Rough figures, taken from calculations and perturbed at random.

If you need the E_bind (energy cost of separating the pair) for neutral defects for the Al(Zn)–Cl(Se) center in sphalerite zinc monoselenide (remark: the host may rearrange around Al_Zn–Cl_Se(0)), approximate DFT-HSE06 gives 0.6 eV.
Property: highest transition state energy for dopant hopping; system: the W–vacancy pair moving on the Ti sublattice in rock-salt titanium(III) nitride; approximate DFT-r2SCAN value: 4.2 eV.
Using approximate DFT-HSE06, we find that the E_bind (energy cost of separating the pair) for Ga(Hf)^- + Si(Hf)^2- -> (Ga(Hf)-Si(Hf))^3- for Ga on Hf's site next to Si on Hf's site in HfZrO4 (Pc, an ordered alloy) (remark: some electrons of Ga_Hf–Si_Hf(-3) may be the host's own; some electrons of Si_Hf(-2) may be the host's own) is about 0.02 eV.
Note that the approximate r²SCAN (VASP, relaxed, spin orbit: False) impurity segregation energy from the bulk for an amorphous Ti0.50Si0.50 contact on Si (sample 27) with Sb in place of the Si atom at site 10 in the film (adjacent to 7 Ti and 1 Si) is -0.35 eV.
For Ir3Ta on amorphous Al2O3 (remark: a learned potential made the glass), the unrelaxed W_sep at the approximate DFT-r2SCAN level of theory is about 1.74 J/m².
Entry for the HfO2–largely disordered PbTa interface, with 2 O/nm² at the interface (remark: a learned potential made the glass): approximate DFT-r2SCAN unrelaxed W_sep = 2.3 J/m².
The predicted (0/4-) CTL below the CBM for the Mg(Ti)–Mg(Ti) center in rutile titanium(IV) oxide (remark: sensitive to the host's soft mode; the host may rearrange around Mg_Ti–Mg_Ti(0); Mg_Ti–Mg_Ti(-4) may not be converged), using approximate DFT-HSE06, is 3.57 eV.
